Estimated by a model fitted to DFT

alpha-SnO (space group P4/nmm), C-Na pair (C$_{\mathrm{O}}$–Na$_{\mathrm{i}}$) / ML-estimated hybrid DFT (HSE06) (remark: shallow levels aren't counted) / transition level above valence band (+5/+1): 0 eV
cubic BAs, F-I pair (F$_{\mathrm{As}}$–I$_{\mathrm{As}}$) / ML-hybrid DFT (HSE06) (remark: shallow levels aren't counted) / transition level above valence band (+1/0): 0.98 eV
alpha-quartz SiO2 (space group P3221), Cu on Si's site next to interstitial Cu / ML-estimated hybrid DFT (HSE06) (remark: shallow levels aren't counted) / transition level above valence band (-1/-2): 4.86 eV
wurtzite GaN (space group P63mc), Zr on Ga's site next to interstitial N / estimated hybrid DFT (HSE06) (remark: shallow levels aren't counted) / transition level above valence band (+2/+1): 0.91 eV
beta-Ga2O3 (space group C2/m), La on Ga's site next to Si on O's site / ML-estimated hybrid DFT (HSE06) (remark: shallow levels aren't counted) / transition level above valence band (+1/0): 2.73 eV
HfZrO4 (space group Pc), Cd on Zr's site next to S on O's site, an ordered alloy / ML-predicted hybrid DFT (HSE06) (remark: shallow levels aren't counted) / transition level above valence band (-2/-4): 5.52 eV
ferroelectric orthorhombic HfO$_{2}$, Al-Ba pair (Al$_{\mathrm{Hf}}$–Ba$_{\mathrm{Hf}}$) / estimated hybrid DFT (HSE06) (remark: shallow levels aren't counted) / transition level above valence band (-1/-3): 2.1 eV
α-Al$_{2}$O$_{3}$ (space group R$\bar{3}$c), Cl-P pair (Cl$_{\mathrm{O}}$–P$_{\mathrm{O}}$) / ML-predicted hybrid DFT (HSE06) (remark: shallow levels aren't counted) / transition level above valence band (+5/+4): 0.43 eV
bixbyite In$_{2}$O$_{3}$ (space group Ia$\bar{3}$), Ca-Cl pair (Ca$_{\mathrm{In}}$–Cl$_{\mathrm{i}}$) / ML-estimated hybrid DFT (HSE06) (remark: shallow levels aren't counted) / transition level above valence band (+1/0): 0.41 eV
monoclinic ZrO2 (space group P21/c), Y on Zr's site next to interstitial Zr / estimated hybrid DFT (HSE06) (remark: shallow levels aren't counted) / transition level above valence band (+1/0): 4.4 eV
MgO (space group Fm$\bar{3}$m), Te-vacancy pair (Te$_{\mathrm{O}}$–V$_{\mathrm{O}}$) / surrogate hybrid DFT (HSE06) (remark: shallow levels aren't counted) / transition level above valence band (+1/0): 3.96 eV
hexagonal La$_{2}$O$_{3}$ (space group P$\bar{3}$m1), Al-Cr pair (Al$_{\mathrm{La}}$–Cr$_{\mathrm{i}}$) / ML-estimated hybrid DFT (HSE06) (remark: shallow levels aren't counted) / transition level above valence band (+4/+3): 1.59 eV